ML estimates for real and hypothetical materials

crystal & theory & remark & density [g cm⁻³] \\
\hline
amorphous Si-Ca-O (cation ratio Si:Ca = 76:24) & ML-r2SCAN+rVV10 & a learned potential made the glass & 2.50 \\
amorphous Fe-Zr-B-Ge (22 at.% Zr, 15 at.% B and 8 at.% Ge, balance Fe) & ML-r2SCAN meta-GGA & a learned potential made the glass & 7.13 \\
amorphous (Si0.84Zr0.16)O2 & ML-r2SCAN+rVV10 & a learned potential made the glass & 2.62 \\
non-crystalline lanthanum indium boron oxide (In/(La+In+B) = 0.36, B/(La+In+B) = 0.1) & ML-r2SCAN+rVV10 & a learned potential made the glass & 6.22 \\
amorphous Si-Se-Te (35 at.% Se and 19 at.% Te, balance Si) & ML-r2SCAN+rVV10 & a learned potential made the glass & 3.54 \\
amorphous Ga-Hf-Ge-O (cation ratio Ga:Hf:Ge = 42:37:21) & ML-r2SCAN+rVV10 & a learned potential made the glass & 6.65 \\
amorphous B60Mg23Ca17 oxide & ML-r2SCAN+rVV10 & a learned potential made the glass & 2.54 \\
amorphous Al66Y17Si10Nb7 oxide & ML-r2SCAN+rVV10 & a learned potential made the glass & 3.67 \\
amorphous Ga40Ge23In37 & ML-r2SCAN+rVV10 & a learned potential made the glass & 6.22 \\
amorphous B-Al-Si-Ge-O (cation ratio B:Al:Si:Ge = 56:24:13:7) & ML-r2SCAN+rVV10 & a learned potential made the glass & 2.27 \\
amorphous Y66Hf34 oxide & ML-r2SCAN+rVV10 & a learned potential made the glass & 6.65 \\
amorphous Ge26S38Sb36 & ML-r2SCAN+rVV10 & a learned potential made the glass & 4.54 \\